Estimates for ideal, clean interfaces

ML-predicted r2SCAN+rVV10 predicts that Er(0001) [P6₃/mmc] deposited on HfO₂(110) [Fm-3m] (remark: this method failed a lab check: work of separation) has an ideal work of separation (W_sep) of 2.32 J m-2.

ML-predicted r2SCAN+rVV10 predicts that Pd(111) [Fm-3m] deposited on LiTa₃O₈(110) [C2/c] (remark: this method failed a lab check: work of separation) has an ideal work of separation (W_sep) of 0.67 J m-2.

ML-predicted r2SCAN+rVV10 gives VB(111) [Cmcm] deposited on TiAl₃(001) [I4/mmm] an ideal work of separation (W_sep) of 3.98 J m-2.

ML-predicted r2SCAN+rVV10 predicts that Co₂FeAl(100) [Fm-3m] deposited on BaCu₄S₃(010) [Cmcm] (remark: this method failed a lab check: work of separation) has an ideal work of separation (W_sep) of 1.82 J m-2.

ML-predicted r2SCAN+rVV10 predicts that Tc(0001) [P6₃/mmc] deposited on Al(111) [Fm-3m] has an ideal work of separation (W_sep) of 4.79 J m-2.

ML-predicted r2SCAN+rVV10 predicts that Zr₃Te(100) [I-4] deposited on SrO(100) [Fm-3m] (remark: this method failed a lab check: work of separation) has an ideal work of separation (W_sep) of 1.15 J m-2.

ML-predicted r2SCAN+rVV10 predicts that Fm-3m Rh(111) on Pm-3m FeCo(110) has an ideal work of separation (W_sep) of 5.18 J m-2.

ML-predicted r2SCAN+rVV10 predicts that Nb(110) on TiSi2(001) (C54 structure) (remark: this method has passed no lab check, and failed one on pairs that react) has a separation work of 4.27 J m-2.